Learned estimates of DFT results for possibly hypothetical materials (not first-principles results).

With ML-r2SCAN+rVV10, we obtain for yttrium nickel nitride (Y2NiN) in Immm a cohesive energy per atom of 5.66 eV per atom. With ML-r2SCAN, we obtain for Ba3AlO4 in P21/m a cohesive energy per atom of 5.48 eV per atom. With ML-r2SCAN, we obtain for francium cesium lanthanum sulfide (FrCs2La3S6) in Pc a cohesive energy per atom of 4.73 eV per atom. Calculations on CaPt2Si in Cmcm with ML-r2SCAN yield a cohesive energy per atom of 5.57 eV per atom. Calculations on ordered Mg3In0.8Ga0.2 in P4/mmm with ML-r2SCAN yield a cohesive energy per atom of 1.99 eV per atom. Calculations on MnNi4 in P2/m with ML-r2SCAN yield a cohesive energy per atom of 4.47 eV per atom. With ML-r2SCAN, we obtain for cesium zinc hafnium sulfide (Cs2ZnHfS4) in P6_3mc a cohesive energy per atom of 4.16 eV per atom. With ML-r2SCAN+rVV10, we obtain for calcium arsenide in R-3c a cohesive energy per atom of 3.85 eV per atom. Calculations on Sc3InO in Cmmm with ML-r2SCAN yield a cohesive energy per atom of 5.05 eV per atom. Calculations on intermetallic CaCuIn5 in P-6m2 with ML-r2SCAN yield a cohesive energy per atom of 2.79 eV per atom. With ML-r2SCAN+rVV10, we obtain for calcium silver thorium telluride (Ca2AgThTe4) in I4/mmm a cohesive energy per atom of 4.34 eV per atom. Calculations on PtAl2Sc3MgEr in P-31m with ML-r2SCAN yield a cohesive energy per atom of 4.48 eV per atom. Calculations on barium aluminum silicide (Ba5AlSi2) in I4/mcm with ML-r2SCAN yield a cohesive energy per atom of 3.23 eV per atom. Calculations on intermetallic Y2Zn2Sn in R-3m with ML-r2SCAN yield a cohesive energy per atom of 3.39 eV per atom. With ML-r2SCAN+rVV10, we obtain for Li2NiSn2 in I41/amd a cohesive energy per atom of 3.30 eV per atom. With ML-r2SCAN, we obtain for intermetallic RbAg2Au3 in P6/mmm a cohesive energy per atom of 2.96 eV per atom. Calculations on Ti4TeScO2 in P-6m2 with ML-r2SCAN yield a cohesive energy per atom of 5.52 eV per atom. Calculations on intermetallic NiCoPt in Cm with ML-r2SCAN yield a cohesive energy per atom of 5.09 eV per atom. Calculations on W2TiCu in P4/mmm with ML-r2SCAN yield a cohesive energy per atom of 6.07 eV per atom. With ML-r2SCAN+rVV10, we obtain for hafnium tantalum boride (HfTaB3) in Cmcm a cohesive energy per atom of 7.78 eV per atom. With ML-r2SCAN+rVV10, we obtain for Ca3Mg2Sb2Te2 in R-3m a cohesive energy per atom of 3.65 eV per atom. Calculations on barium palladium germanide (BaPd5Ge3) in Cmcm with ML-r2SCAN yield a cohesive energy per atom of 4.43 eV per atom. Calculations on intermetallic Zn6Ir7Ti16 in Fm-3m with ML-r2SCAN yield a cohesive energy per atom of 5.26 eV per atom. Calculations on Ag3Cu3P2S8 in P1 with ML-r2SCAN yield a cohesive energy per atom of 3.48 eV per atom. With ML-r2SCAN+rVV10, we obtain for NaHfSiN3 in Cc a cohesive energy per atom of 5.95 eV per atom. Calculations on potassium lithium hafnium fluoride (KLi2HfF8) in I4/mmm with ML-r2SCAN yield a cohesive energy per atom of 4.70 eV per atom. With ML-r2SCAN, we obtain for Li2CaRuSi in P4/nmm a cohesive energy per atom of 3.57 eV per atom. With ML-r2SCAN, we obtain for Sr2RuO5 in C2/m a cohesive energy per atom of 5.12 eV per atom. With ML-r2SCAN, we obtain for La8Cu2Co in P-6m2 a cohesive energy per atom of 4.03 eV per atom. Calculations on Ca4SbNTe in Cmcm with ML-r2SCAN+rVV10 yield a cohesive energy per atom of 4.17 eV per atom. Calculations on NbYSrBaO6 in Fdd2 with ML-r2SCAN yield a cohesive energy per atom of 6.52 eV per atom. With ML-r2SCAN, we obtain for barium platinum tin germanide (BaPtSnGe) in P4/nmm a cohesive energy per atom of 4.42 eV per atom.